Estimates for ideal, clean interfaces

I4/mcm W5Si3(100)/Fm-3m TbN(100); ML-r2SCAN+rVV10 (remark: this method failed a lab check: work of separation); ideal work of separation: 2.5 J/m2
Fd-3m YIr2(111) on I4/mmm Sr2TiO4(001); ML-r2SCAN+rVV10 (remark: this method failed a lab check: work of separation); ideal work of separation: 1.4 J/m2
Pbam Ti9Se2(010)/Cmcm YGe(111); ML-r2SCAN+rVV10; ideal work of separation: 1.8 J/m2
Fm-3m Co2MnSi(110)/P6/mmm YSi2(10-11); ML-r2SCAN+rVV10; ideal work of separation: 3 J/m2
I4/mmm TiAl3(001)/F-43m ZnS(111)A; ML-r2SCAN+rVV10 (remark: this method failed a lab check: work of separation); ideal work of separation: 1.4 J/m2
P4/mmm CoPt(100)/I4/mmm In(101); ML-r2SCAN+rVV10; ideal work of separation: 2.9 J/m2
Cd(0001) on GeO2(0001) (quartz structure); ML-r2SCAN+rVV10 (remark: this method failed a lab check: a work of adhesion's change between two substrates); ideal work of separation: 0.4 J/m2
Fm-3m YH2(111)/P63/mmc Sc2O2S(0001); ML-r2SCAN+rVV10 (remark: this method failed a lab check: work of separation); ideal work of separation: 1.8 J/m2
Fd-3m Fe3O4(110)/F-43m BAs(110); ML-r2SCAN+rVV10 (remark: this method failed a lab check: work of separation); ideal work of separation: 1.4 J/m2
Pbcn Rh2S3(010)/Pm-3m CsBr(110); ML-r2SCAN+rVV10; ideal work of separation: 0.4 J/m2
Fm-3m Pd(111) on Fm-3m Ac(110); ML-r2SCAN+rVV10; ideal work of separation: 3.8 J/m2
P4/nmm LaOF(101)/Fm-3m HgF2(111); ML-r2SCAN+rVV10; ideal work of separation: 1.8 J/m2
P63/mmc SrAgP(10-10)/P4/nmm LaCuOSe(100); ML-r2SCAN+rVV10; ideal work of separation: 0.7 J/m2
I4/mmm ZrH2(101)/P-3m1 CaI2(0001); ML-r2SCAN+rVV10 (remark: this method failed a lab check: work of separation); ideal work of separation: 0.2 J/m2
Fm-3m ZrO2(111)/P4/nmm BaHCl(001); ML-r2SCAN+rVV10; ideal work of separation: 0.5 J/m2
Pnma PdSi(101)/Im-3m Fe(100); ML-r2SCAN+rVV10; ideal work of separation: 3.4 J/m2